Estimated by a model fitted to DFT

Calculations on NaErS2 (10-14) on a LaOCl (001) substrate with surrogate r2SCAN+rVV10 yield a work of interfacial separation of 0.7 J m⁻².